Estimates for ideal, clean interfaces

When V2GaC(0001) on top of hexagonal MoS2(0001) is calculated with estimated r²SCAN+rVV10 (remark: this method failed a lab check: work of separation), the interfacial work of separation is 2.12 J m-2.

We ran estimated r²SCAN+rVV10 on Cr3Si(100) on top of MgF2(110) (remark: this method failed a lab check: work of separation) and found that its interfacial work of separation is 0.8 J m-2.

When Rh(100) on top of Ir2P(111) is calculated with estimated r²SCAN+rVV10, the interfacial work of separation is 4.23 J m-2.

When Ta(110) on top of Ti9Se2(100) is calculated with estimated r²SCAN+rVV10, the interfacial work of separation is 4.17 J m-2.

We ran estimated r²SCAN+rVV10 on MnAs(10-10) on top of SrMnO3(100) (remark: this method failed a lab check: work of separation) and found that its interfacial work of separation is 1.5 J m-2.

We ran estimated r²SCAN+rVV10 on Zr2Se(010) on top of PtTe2(0001) and found that its interfacial work of separation is 1.8 J m-2.

We ran estimated r²SCAN+rVV10 on Ti4O5(001) on top of HgCdTe2(001) [zincblende (100)] (remark: this method failed a lab check: work of separation) and found that its interfacial work of separation is 0.91 J m-2.

When LuMg(111) on top of RuB2(100) is calculated with estimated r²SCAN+rVV10, the interfacial work of separation is 3.76 J m-2.

We ran estimated r²SCAN+rVV10 on MgAl2C2(0001) on top of hexagonal BN(0001) and found that its interfacial work of separation is 0.31 J m-2.

We ran estimated r²SCAN+rVV10 on Im-3m Cr(110) on Pa-3 PdAs2(100) and found that its interfacial work of separation is 3.01 J m-2.

When Ti3AlC(110) on top of Sr2PdO3(001) is calculated with estimated r²SCAN+rVV10 (remark: this method failed a lab check: work of separation), the interfacial work of separation is 3.09 J m-2.

We ran estimated r²SCAN+rVV10 on CoGe2(110) on top of HfB2(0001) and found that its interfacial work of separation is 4.66 J m-2.

When SrNb4O6(001) on top of ThTe(100) is calculated with estimated r²SCAN+rVV10, the interfacial work of separation is 2.5 J m-2.

We ran estimated r²SCAN+rVV10 on SrSnO3(010) on top of LaSF(001) and found that its interfacial work of separation is 1.59 J m-2.

When P63mc InN(11-20) on F-43m TiNiSn(100) is calculated with estimated r²SCAN+rVV10, the interfacial work of separation is 3.03 J m-2.

When Na3OCl(110) on top of rhombohedral LaAlO3(11-20) is calculated with estimated r²SCAN+rVV10, the interfacial work of separation is 0.97 J m-2.